Estimated by a model fitted to DFT

I4/m Hf5Te4(100) on Fd-3m YIr2(110) by estimated r²SCAN+rVV10 -> work of separation 2.7 J/m²
Pnma TiB(001) on P-31c Ti3O(0001) by estimated r²SCAN+rVV10 -> work of separation 4.8 J/m²
body-centered cubic V (100) on a tetragonal V₈N (110) substrate by estimated r²SCAN+rVV10 -> work of separation 5.3 J/m²
trigonal SiO₂ (011̄1) on an orthorhombic CaSO₄ (001) substrate by estimated r²SCAN+rVV10 -> work of separation 1.3 J/m²
cubic YB₁₂ (110) on a Cu3Au-type VIr₃ (110) substrate by estimated r²SCAN+rVV10 -> work of separation 4.5 J/m²
cubic La₂Hf₂O₇ (110) on a tetragonal BaSrTi₂O₆ (100) [perovskite (110)] substrate by estimated r²SCAN+rVV10 -> work of separation 0.8 J/m²
Co(0001) on C(001) (diamond structure) by estimated r²SCAN+rVV10 (remark: this method failed its lab check) -> work of separation 3.6 J/m²
trigonal Sc₂C (0001) on a cubic SrPd₂ (100) substrate by estimated r²SCAN+rVV10 -> work of separation 2.8 J/m²
Li₂O (111)–Na (110) interface by estimated r²SCAN+rVV10 (remark: this method failed a lab check: a work of adhesion's change between two substrates) -> work of separation 0.2 J/m²
Pm-3m YZn(100) on I41/amd WB(001) by estimated r²SCAN+rVV10 -> work of separation 3.6 J/m²
hexagonal TaB₂ (0001) on an antifluorite Na₂Te (111) substrate by estimated r²SCAN+rVV10 (remark: this method failed a lab check: work of separation) -> work of separation 0.8 J/m²
hexagonal Hf (0001) on an ilmenite-type CaSnO₃ (0001) substrate by estimated r²SCAN+rVV10 (remark: this method failed a lab check: work of separation) -> work of separation 2.3 J/m²
cubic YPo (100) on a hexagonal NiSb (101̄0) substrate by estimated r²SCAN+rVV10 -> work of separation 1.4 J/m²
Cmcm TaB(111) on F-43m ScNiBi(110) by estimated r²SCAN+rVV10 (remark: this method failed a lab check: work of separation) -> work of separation 2.9 J/m²
cubic CoSi (110) on a pyrite-type PdAs₂ (110) substrate by estimated r²SCAN+rVV10 -> work of separation 2.3 J/m²
hexagonal Co (101̄0) on an orthorhombic V₂B₃ (111) substrate by estimated r²SCAN+rVV10 -> work of separation 3.9 J/m²